Surrogate-model predictions

Crystal  Theory  Remark  Work of separation [J m-2]
hexagonal Ti2InN(0001) on a rock-salt HgPo(100) substrate  ML-r2SCAN+rVV10  -  3.29
tetragonal Ta3B2(100) on an orthorhombic Na2PtO2(010) substrate  ML-r2SCAN+rVV10  this method failed a lab check: work of separation  2
hexagonal Nb5N6(0001) on a monoclinic Nb2Se(100) substrate  ML-r2SCAN+rVV10  -  1.75
NiAs-type RhTe(10-10) on a hexagonal CaIn2P2(10-10) substrate  ML-r2SCAN+rVV10  this method failed a lab check: work of separation  0.97
orthorhombic CoB(110) on an orthorhombic CaZrO3(010) substrate  ML-r2SCAN+rVV10  this method failed a lab check: work of separation  2.18
P6/mmm YCo5(10-10) on Fddd Sc2S3(001)  ML-r2SCAN+rVV10  this method failed a lab check: work of separation  1.96
P4/mmm Ba2Nb5O9(001) on I-43d Cu15Si4(100)  ML-r2SCAN+rVV10  -  1.28
film of Zr(0001) on Al-terminated 211 MAX-type V2AlC(0001)  ML-r2SCAN+rVV10  this method has passed no lab check, and failed one on pairs that react  3.47
B2 YAg(100) on a cubic PbS(100) substrate  ML-r2SCAN+rVV10  this method failed a lab check: work of separation  2.13
monoclinic TaSb2(10-1) on a trigonal Ti6O(10-10) substrate  ML-r2SCAN+rVV10  -  3.03
tetragonal AlGaAs2(100) [zincblende (110)] on a tetragonal ZnSnAs2(110) substrate  ML-r2SCAN+rVV10  -  1.75
Pm-3m YPd3(110) on Fm-3m Cu(110)  ML-r2SCAN+rVV10  -  3.21